Properties predicted by machine learning for possibly hypothetical materials (not calculations):

Calculations on amorphous S22Sb78 with an ML model of a learned potential yield a mass per unit volume of 5.5 g/cm³.
With an ML model of a learned potential, we obtain for a-Ge₃₂.₇Sr₃.₆O₅₂.₈N₁₀.₈ a mass per unit volume of 3.8 g/cm³.
With an ML model of a learned potential, we obtain for amorphous silicon-antimony-tellurium (17 at.% Si, 24 at.% Sb and 59 at.% Te) a mass per unit volume of 5.1 g/cm³.
With an ML model of a learned potential, we obtain for amorphous silicon-antimony-selenium-sulfur (25 at.% Si, 10 at.% Sb, 46 at.% Se and 19 at.% S) a mass per unit volume of 3.2 g/cm³.